Neural-network predictions for possibly hypothetical materials (not simulated directly)

Within ML-DFT-r2SCAN, the Sc-Mg-Ca compound Sc$_{2}$MgCa (space group P4/mmm, no. 123) is found to have a 44 component of the elastic stiffness tensor in Voigt notation of 38 GPa.
the Co-Zn compound Co$_{4}$Zn$_{5}$ (space group I4/mmm, no. 139) was studied in ML-DFT-r2SCAN, where its 44 component of the elastic stiffness tensor in Voigt notation equals 105 GPa.
the yttrium beryllium gallium sulfide Y$_{3}$BeGaS$_{7}$ (space group P6$_{3}$, no. 173) was studied in ML-DFT-r2SCAN, where its 44 component of the elastic stiffness tensor in Voigt notation equals 40 GPa.
CH$_{4}$C$_{5}$ (space group Pcca, no. 54) was studied in ML-r2SCAN+rVV10, where its 44 component of the elastic stiffness tensor in Voigt notation equals 11 GPa.
Within ML-r2SCAN and HSE06, the barium hafnium iridium oxide BaHfIrO$_{6}$ (space group P312, no. 149) is found to have a 44 component of the elastic stiffness tensor in Voigt notation of 36 GPa.
Y$_{3}$Mg$_{2}$Ir$_{2}$PtBa (space group Amm2, no. 38) was studied in ML-DFT-r2SCAN, where its 44 component of the elastic stiffness tensor in Voigt notation equals 30 GPa.
Within ML-r2SCAN+rVV10, the aluminum tantalum telluride AlTa$_{4}$Te$_{8}$ (space group F$\bar{4}$3m, no. 216) is found to have a 44 component of the elastic stiffness tensor in Voigt notation of 34 GPa.
Within ML-r2SCAN+U, FeV(PO$_{4}$)$_{2}$Br$_{2}$ (space group Cc, no. 9) is found to have a 44 component of the elastic stiffness tensor in Voigt notation of 33 GPa.
the Ca-In-Bi compound Ca$_{2}$InBi$_{3}$ (space group C2/c, no. 15) was studied in ML-r2SCAN+rVV10, where its 44 component of the elastic stiffness tensor in Voigt notation equals 16 GPa.
the gadolinium gallium germanide Gd$_{2}$Ga$_{6}$Ge$_{3}$ (space group P$\bar{4}$3m, no. 215) was studied in ML-DFT-r2SCAN, where its 44 component of the elastic stiffness tensor in Voigt notation equals 38 GPa.
Within ML-DFT-r2SCAN, ScN$_{4}$Zn$_{8}$ (space group I4/mmm, no. 139) is found to have a 44 component of the elastic stiffness tensor in Voigt notation of 41 GPa.
Within ML-DFT-r2SCAN, Hf$_{4}$ON (space group I4$_{1}$md, no. 109) is found to have a 44 component of the elastic stiffness tensor in Voigt notation of 109 GPa.